## La3Ti4Co7Si8Ge2Mo4 (I4mm)
ML-r2SCAN, quasi-harmonic to first order results
α_V/3 at 300 K (r2SCAN): 8.0 10⁻⁶/K

## Os7RhP8 (R3)
ML-r2SCAN, quasi-harmonic to first order results
α_V/3 at 300 K (r2SCAN): 4.5 10⁻⁶/K

## HfScAl2P2 (#2)
ML-r2SCAN+rVV10, quasi-harmonic to first order results
α_V/3 at 300 K (r2SCAN): 10.1 10⁻⁶/K

## Zr3ScGa2Ag5Sn (#5)
ML-r2SCAN+rVV10, quasi-harmonic to first order results
α_V/3 at 300 K (r2SCAN): 11.8 10⁻⁶/K

## Mg11Mn3AlNi12Pd (Im-3m)
ML-r2SCAN, quasi-harmonic to first order results
α_V/3 at 300 K (r2SCAN): 14.0 10⁻⁶/K

## SnSb2 (#205)
ML-r2SCAN+rVV10, quasi-harmonic to first order results
α_V/3 at 300 K (r2SCAN): 12.5 10⁻⁶/K

## elemental antimony (Sb) (#166)
ML-r2SCAN+rVV10, quasi-harmonic to first order results
α_V/3 at 300 K (r2SCAN): 12.8 10⁻⁶/K

## ScMnSi (#41)
ML-r2SCAN, quasi-harmonic to first order results
α_V/3 at 300 K (r2SCAN): 11.2 10⁻⁶/K